These calculated values have been blurred a little, so none is exact.

For reference, the approximate hybrid DFT (HSE06) E(solute at interface) − E(solute in bulk Si0.5Ge0.5) for Te replacing Ge or Si at the interface between Si0.5Ge0.5 and the Si(110) substrate (at a coverage of 1.19 × 10¹⁴ atoms cm⁻²) (remark: the alloy is an ordered stand-in) is 0.1 eV.
Method: approximate DFT (r2SCAN); property: ΔE_seg (bulk Si → interface); structure: P replacing Ge or Si at the interface between Si0.5Ge0.5 and the Si(110) substrate (at a coverage of 1.19 × 10¹⁴ atoms cm⁻²) (remark: the alloy is an ordered stand-in); value: about -0.06 eV.
The approximate DFT (r2SCAN) data give the E(solute at interface) − E(solute in bulk Si0.5Ge0.5) for the F interstitial at the interface between Si0.5Ge0.5 and the Si(110) substrate (at a coverage of 1.19 × 10¹⁴ atoms cm⁻²) (remark: the alloy is an ordered stand-in) as 0.08 eV.
Modelling Zn replacing Ge or Si at the interface between Si0.5Ge0.5 and the Si(001) substrate (at a coverage of 0.84 × 10¹⁴ atoms cm⁻²) (remark: the alloy is an ordered stand-in) with approximate DFT (r2SCAN), one finds that the ΔE_seg (bulk Si → interface) is about -0.47 eV.
Based on approximate hybrid DFT (HSE06), the E(solute at interface) − E(solute in bulk In0.5Al0.5P) for substitutional Be on the Al, Ga or In site at the In0.5Al0.5P/In0.5Ga0.5P(001) heterointerface (at a coverage of 1.55 × 10¹⁴ atoms cm⁻²) is estimated at -0.14 eV.
Entry for Cl in an interfacial interstitial site of the Si-on-Si0.75Ge0.25(001) heterostructure (at a coverage of 1.66 × 10¹⁴ atoms cm⁻²) (remark: the alloy is an ordered stand-in): approximate hybrid DFT (HSE06) E(solute at interface) − E(solute in bulk Si0.75Ge0.25) = about -0.1 eV.
In this work, the E(solute at interface) − E(solute in bulk In0.25Ga0.75As) for B replacing Ga or In at the interface of In0.25Ga0.75As grown on GaAs(001) (at a coverage of 1.56 × 10¹⁴ atoms cm⁻²) at the approximate hybrid DFT (HSE06) level is about 0.01 eV.
As for Sb in place of Ge or Si at the interface of Ge on Si0.25Ge0.75(001) (1.59×10¹⁴ per cm²) (remark: the alloy is an ordered stand-in), the E(solute at interface) − E(solute in bulk Si0.25Ge0.75) with approximate hybrid DFT (HSE06) comes out at -0.02 eV.
Modelling the In0.5Al0.5As/In0.5Ga0.5As(001) heterostructure with an interfacial As atom replaced by Bi (at a coverage of 1.44 × 10¹⁴ atoms cm⁻²) with approximate hybrid DFT (HSE06), one finds that the E(solute at interface) − E(solute in bulk In0.5Ga0.5As) is about -0.01 eV.
